Machine-learning estimates (not calculations).

[ML-hybrid DFT (HSE06)] amorphous Mg80La15Si5 oxide (remark: a learned potential made the glass): estimated bandgap with tail states = 4.6 eV
[ML-hybrid DFT (HSE06)] amorphous As16Ge19Te31Se34 (remark: a learned potential made the glass): estimated gap without tail states = 1.7 eV
[ML-hybrid DFT (HSE06)] amorphous As95Ta5 oxide (remark: a learned potential made the glass): estimated bandgap with tail states = 4.4 eV
[ML-hybrid DFT (HSE06)] amorphous aluminum silicon yttrium oxide (Si/(Al+Si+Y) = 0.46, Y/(Al+Si+Y) = 0.07) (remark: a learned potential made the glass): estimated bandgap with tail states = 5.7 eV
[ML-hybrid DFT (HSE06)] amorphous Mg60Si33Ti7 oxide (remark: a learned potential made the glass): estimated bandgap with tail states = 4.8 eV
[ML-hybrid DFT (HSE06)] a-Al–As–Sb–Te (9 at.% Al, 29 at.% As, 24 at.% Sb and 38 at.% Te) (remark: a learned potential made the glass): estimated gap without tail states = 1.4 eV
[ML-hybrid DFT (HSE06)] a-Ge–Si–As–Te (22 at.% Ge, 14 at.% Si, 34 at.% As and 30 at.% Te) (remark: a learned potential made the glass): estimated gap without tail states = 1.5 eV
[ML-hybrid DFT (HSE06)] a-Ge–Sb–Se (8 at.% Ge, 18 at.% Sb and 74 at.% Se) (remark: a learned potential made the glass): estimated gap without tail states = 1.8 eV